Estimates, from a fitted model

Columns: ML-estimated cell parameter a [Å]; ML-estimated thermal conductivity k [W/(m K)]; ML-estimated energy of formation [eV per atom]
hafnium magnesium lead oxide Hf2MgPbO6 (Pm-3m, cubic): 4.65 2.63 -3.1
cobalt silver carbide CoAgC (P63/mmc, hexagonal): 3.35 18.6 0.40
Cs5P5S12 (P-4, tetragonal): 12.8 0.93 -0.9
AuBaGe3 (I4mm, tetragonal): 4.64 29.0 -0.46
barium nickel antimonide BaNiSb3 (I4mm, tetragonal): 6.29 14.3 -0.60
praseodymium platinum silicide PrPtSi (P-62m, hexagonal): 4.57 5.8 -1.2
rubidium cadmium fluoride Rb2CdF4 (I4/mmm, tetragonal): 4.45 1.73 -2.8
I4/mcm Zr2Ni0.73Fe0.27: 6.9 8.3 -0.32
LaP12Rh4 (Im-3, cubic): 8.6 7.9 -0.73
zirconium copper arsenide ZrCuAs2 (P4/nmm, tetragonal): 3.71 10.5 -0.73
strontium manganese bismuth oxide Sr2Mn2Bi2O (P63/mmc, hexagonal): 4.54 1.83 -1.1
AsLaO3Sr2Zn (P4/nmm, tetragonal): 4.12 2.05 -2.6
neodymium silver magnesium phosphide NdAgMgP2 (P-3m1, trigonal): 4.27 2.05 -1.0
P4/nmm Li1.24Fe0.76OHSe: 4.19 2.13 -1.2
P4/mmm BaCu4.5Ag1.5P2: 4.41 18.1 -0.32
Fm-3m Mn0.7Fe0.3Ru2Sn: 7.0 14.9 -0.20
cobalt palladium fluoride Co0.98Pd0.02F2 (P42/mnm, tetragonal): 4.82 5.3 -2.3
Fd-3m Tm0.96Dy0.04Al2: 8.0 17.1 -0.52
P-3m1 Ba3Cd2Cu2P4: 4.31 1.95 -0.80
P63/mmc CrGaCo: 4.07 14.4 -0.19
Fd-3m Yb2Ti2S7: 11.0 1.04 -1.8
I41/amd Cs4BiSbBr12: 10.9 0.290 -1.3
Yb-Cd-Ni compound YbCdNi4 (F-43m, cubic): 7.1 24.4 -0.31
calcium chromium rhenium oxide Ca2Cr1.11Re0.89O6 (Fm-3m, cubic): 7.5 3.96 -2.6